Machine-learning estimates, not calculations

Formula  Method  Remark  Work of separation [J/m2]
zinc(0001)/TiSi-ended Mn5Si3-type pentatitanium trisilicide (0001) stack  surrogate r²SCAN+rVV10  this method has passed no lab check, and failed one on pairs that react  2.23
tetragonal hafnium oxide (100) with a cubic niobium-germanium(100) overlayer  surrogate r²SCAN+rVV10  this method failed a lab check: work of separation  2.61
P63/mmc Ti2InN(0001) on P63/mmc C(0001)  surrogate r²SCAN+rVV10  -  1.85
lead(001)/BaO-ended cubic perovskite-type barium zirconate (001) stack  surrogate r²SCAN+rVV10  this method failed a lab check: a work of adhesion's change between two substrates  0.49
Im-3m Na(111) on Pm-3m CoGa(111)  surrogate r²SCAN+rVV10  -  1.5
P63/mmc Cd(0001) on P-3m1 CaMg2N2(0001)  surrogate r²SCAN+rVV10  this method failed a lab check: work of separation  0.81
cubic Pd3Sn(111) with an orthorhombic SrSn(010) overlayer  surrogate r²SCAN+rVV10  -  1.57
orthorhombic thorium diselenide (001) with a cubic iron rhodium (110) overlayer  surrogate r²SCAN+rVV10  this method failed a lab check: work of separation  1.72
β-W(100) with a hexagonal yttrium diboride (10-11) overlayer  surrogate r²SCAN+rVV10  -  4.8
P6/mmm LaGa2(0001) on P3121 IrGe4(10-10)  surrogate r²SCAN+rVV10  -  2.49
orthorhombic Ti6Ge5(110) with an orthorhombic CaAg(010) overlayer  surrogate r²SCAN+rVV10  -  2.04
tetragonal zirconia(101) with a C15 NdMg2(111) overlayer  surrogate r²SCAN+rVV10  this method failed a lab check: work of separation  1.48
orthorhombic YGe3(010) with a tetragonal tungsten monoboride (001) overlayer  surrogate r²SCAN+rVV10  -  2.91
R-3c Ni3C(01-12) on Pm-3m YPd3(111)  surrogate r²SCAN+rVV10  -  3.47
orthorhombic Ca3VN3(100) with a tetragonal Mo5Ge3(100) overlayer  surrogate r²SCAN+rVV10  this method failed a lab check: work of separation  2.76
thallium(0001)/O-ended delafossite-type PtCoO2(01−11) stack  surrogate r²SCAN+rVV10  this method has passed no lab check, and failed one on pairs that react  1.64